| formula | space group | theory | remark | highest Γ-point phonon frequency [1/cm] |
|---|---|---|---|---|
| monoclinic Fr$_2$SSe$_2$V | #12 | ML-r2SCAN+rVV10 | without LO-TO splitting | 477 |
| triclinic Ca$_{11}$In$_6$O$_{23}$Tl$_2$ | #2 | ML-r2SCAN | without LO-TO splitting | 590 |
| trigonal IrMnNiO$_6$ | #163 | ML-r2SCAN+U | without LO-TO splitting | 702 |
| NaMg2As4P | P63mc | ML-r2SCAN | without LO-TO splitting | 395 |
| I-Cu$_2$Se$_4$W | - | ML-r2SCAN+rVV10 | without LO-TO splitting | 306 |
| tetragonal O$_8$PbTiZr$_2$ | #121 | ML-r2SCAN | without LO-TO splitting | 721 |
| rhombohedral CMgN$_2$ | #166 | ML-r2SCAN+rVV10 | without LO-TO splitting | 2198 |
| monoclinic Ag$_2$HfS$_3$ | #12 | ML-r2SCAN | without LO-TO splitting | 337 |
| Zr3Pt4 | Immm | ML-r2SCAN | without LO-TO splitting | 200 |
| rhombohedral AlMg$_2$O$_6$Ta | #146 | ML-r2SCAN | without LO-TO splitting | 813 |
| In2Mn2O7 | Fd-3m | ML-PBEsol+U | without LO-TO splitting | 741 |
| Sc4BiS2 | Cmcm | ML-r2SCAN | without LO-TO splitting | 370 |
| tetragonal NaNiP | #129 | ML-r2SCAN | without LO-TO splitting | 369 |
| rhombohedral BiCsS$_2$ | #166 | ML-r2SCAN+rVV10 | without LO-TO splitting | 249 |
| Sr2CeCu2S5 | C2/m | ML-r2SCAN+rVV10 | without LO-TO splitting | 328 |
| tetragonal Ag$_2$Na$_2$S$_4$Ti | #121 | ML-r2SCAN+rVV10 | without LO-TO splitting | 415 |
| Zr2TiO6 | Pbcn | ML-r2SCAN | without LO-TO splitting | 801 |
| GaNb3O9 | C2/c | ML-r2SCAN | without LO-TO splitting | 990 |
| Ag2ZnGeS4 | Pc | ML-r2SCAN | without LO-TO splitting | 384 |
| SrMgF4 | Cmc21 | ML-r2SCAN | without LO-TO splitting | 538 |
| orthorhombic Ga$_3$In$_2$P$_3$S$_3$ | #25 | ML-r2SCAN | without LO-TO splitting | 402 |
| cubic SrV$_3$ | #221 | ML-r2SCAN | without LO-TO splitting | 252 |
| monoclinic O$_7$WZr$_2$ | #7 | ML-r2SCAN | without LO-TO splitting | 919 |
| monoclinic In$_2$Se$_7$Zr | #5 | ML-r2SCANh | without LO-TO splitting | 283 |
| orthorhombic Cd$_7$Fe$_7$In$_2$S$_5$Te$_{15}$ | #31 | ML-r2SCAN+rVV10 | without LO-TO splitting | 334 |
| monoclinic O$_6$PbV$_2$ | #12 | ML-HSE06 | without LO-TO splitting | 975 |
| orthorhombic AcO$_4$Ta | #61 | ML-r2SCAN | without LO-TO splitting | 861 |
| trigonal F$_6$PtSr | #163 | ML-r2SCAN | without LO-TO splitting | 629 |
| orthorhombic La$_6$O$_{11}$Pb | #36 | ML-PBE0 | without LO-TO splitting | 579 |
| CaPbO2Se | P21/m | ML-r2SCAN | without LO-TO splitting | 546 |
| triclinic Na$_2$NiO$_8$Se$_2$ | #2 | ML-r2SCAN+U | without LO-TO splitting | 927 |
| r-Al$_2$Ti | - | ML-r2SCAN | without LO-TO splitting | 385 |